Neither calculated nor measured, every value below is a machine-learned model's estimate of what the named method would find. Some random noise has been added.

The estimated HSE06 data give the total binding energy for a vacancy whose nearest neighbours include one C and one Be in Ge (remark: all defects neutral) as 0.7 eV.
The estimated HSE06 result for the pair binding strength (energy by which the neutral pair lies below its separate neutral constituents) of substitutional Au on the Be site and an extra Ti atom between lattice sites on neighbouring sites in wurtzite BeO is 7.3 eV.
As for interstitial Zn located at the SiGe(110)/Pd (fcc) boundary (remark: an idealized interface), the segregation energy (negative when the best interface site is more stable than a site inside the semiconductor) with estimated r2SCAN comes out at -2.4 eV.
If you need the solute segregation energy (energy with the dopant at its preferred interface site less that with it in the semiconductor) for one W atom in an interstitial position placed at the ZrVSi-on-Si(001) interface (remark: an idealized interface), estimated r2SCAN gives -2.46 eV.
The estimated HSE06 prediction for the binding energy (drop in energy from two distant neutral defects to one neutral pair) of the 1NN complex of substitutional Br with one Ge atom in place of a host Si atom in silicon is 0.6 eV.
The estimated r2SCAN data give the dopant segregation energy for an extra Mo atom between lattice sites at the boundary between SiGe(001) and a film of Gd (remark: an idealized interface) as -4.8 eV.
The estimated r2SCAN prediction for the separation energy per unit area (after relaxation, impurity kept on the side that minimizes the energy) of an overlayer of Zn(0001) on corundum-type Al2O3(0001) with B at a dose of 5.1e14 cm^-2 at the buried interface (remark: not checked against measurements) is 0.5 J/m2.
For reference, the estimated r2SCAN relaxed separation energy per unit area for the Bi(0001)/Ti-ended TiB2(0001) (aluminium diboride structure) interface after the addition of B at 12.6 atoms per nm² (remark: not checked against measurements) is 1.3 J/m2.
Applied to the Sr_Sn substitutional defect paired with a vacancy on the O sublattice at nearest-neighbour distance in litharge-type SnO (remark: all defects neutral), estimated HSE06 gives the defect-pair binding energy as 1.5 eV.
Note that the estimated HSE06 pair dissociation energy (energy needed to split the neutral pair into isolated neutral defects) for the first-neighbour pair formed by Ca at a site normally held by Si and substitutional Mg in Si (Fd-3m) is 2.7 eV.
In this work, the relaxed work of adhesion for ε-TaN-type TaN(11-20) coated with NiAl(110), with Zr at a coverage of 0.56 ML at the boundary (remark: this method has passed no lab check, and failed one on pairs that react) at the estimated r2SCAN+rVV10 level is 3.77 J/m².
Within the estimated HSE06 approximation, the pair binding energy (neutral charge states, negative if unbound) for Si at a site normally held by O directly beside a single O interstitial in fluorite CeO2 takes the value about 3.2 eV.
We report the estimated HSE06 pair binding energy for a single Zr interstitial taken up by a vacancy on the O sublattice in wurtzite BeO (remark: all defects neutral) as about 2.6 eV.
The pairing energy (isolated neutral defects minus neutral pair, positive if bound) obtained with estimated HSE06 for a defect pair in bulk 2H-WS2 with one Fe atom in place of a host W atom next to an extra Mo atom between lattice sites is 2.48 eV.
For Co(0001) in contact with ZrO2(001) (baddeleyite structure) across an interface containing F at an areal density of 9.9 nm^-2 (remark: this method failed a lab check: a work of adhesion's change between two substrates), the relaxed work of separation expected from estimated r2SCAN+rVV10 is about 1.4 J/m².
Q: What is the estimated r2SCAN+rVV10 work of separation (relaxed separated slabs minus the joined interface, per unit area, with the impurity on its preferred side) for Pd(111) on orthorhombic perovskite-type SrSnO3(001) with an amount of F equivalent to 1/3 ML between them (remark: this method failed a lab check: a work of adhesion's change between two substrates)? A: 2.1 J/m2.
Method: estimated r2SCAN+rVV10; property: film-substrate work of separation (including relaxation, with the impurity remaining on the surface where it is more stable); structure: Mo(110)/Ti-ended TiB2(0001) (aluminium diboride structure) with 1.1e15 B atoms per square centimetre between film and substrate (remark: this method has passed no lab check, and failed one on pairs that react); value: about 5.8 J/m2.
